Surrogate-model predictions

Compound  Space group  System  Functional  Result
wurtzite GaN  #186  Ta–Cl defect pair (Ta_{Ga}–Cl_{N})  ML-hybrid DFT (HSE06)  pairing energy (Cl_{N}[2+] + Ta_{Ga}[2+] -> (Cl_{N}–Ta_{Ga})[4+], energy cost of separating the pair) -1.84 eV
4H-SiC  -  N–Be defect pair (N_{i}–Be_{Si})  surrogate hybrid DFT (HSE06)  pairing energy (Be_{Si}[0] + N_{i}[+] -> (Be_{Si}–N_{i})[+], energy cost of separating the pair) 3.28 eV
monoclinic HfO2  P21/c  interstitial H next to interstitial Mn  ML-estimated hybrid DFT (HSE06)  pairing energy (H_{i}[−] + Mn_{i}[0] -> (H_{i}–Mn_{i})[−], energy cost of separating the pair) 0.47 eV
α-Al2O3  -  P–Ca defect pair (P_{O}–Ca_{Al})  estimated hybrid DFT (HSE06)  pairing energy (Ca_{Al}[0] + P_{O}[4+] -> (Ca_{Al}–P_{O})[4+], energy cost of separating the pair) 4.06 eV
diamond cubic Si  Fd-3m  Zn on Si's site next to interstitial N  ML-predicted hybrid DFT (HSE06)  pairing energy (neutral pair from neutral constituents, energy cost of separating the pair) 1.73 eV
alpha-quartz SiO2  -  Zr–Sr defect pair (Zr_{Si}–Sr_{Si})  ML-predicted hybrid DFT (HSE06)  pairing energy (neutral pair from neutral constituents, energy cost of separating the pair) 1.13 eV
beta-Ga2O3  #12  Li–Li defect pair (Li_{i}–Li_{i})  ML-estimated hybrid DFT (HSE06)  pairing energy (Li_{i}[+] + Li_{i}[+] -> (Li_{i}–Li_{i})[2+], energy cost of separating the pair) -0.19 eV